Surrogate-model predictions

{"formula": "monoclinic gallium oxide", "case": "O interstitial paired with Mo incorporated on the Ga sublattice", "xc": "ML-HSE", "remark": "shallow levels aren't counted", "trap depth E_c − E_t (0/-1) [eV]": 1.1}
{"formula": "zinc-blende Si0.5Ge0.5", "case": "F at an interstitial site paired with Sc incorporated on the Ge sublattice, atomically ordered alloy", "xc": "ML-HSE", "remark": "shallow levels aren't counted", "trap depth E_c − E_t (0/-2) [eV]": 0.29}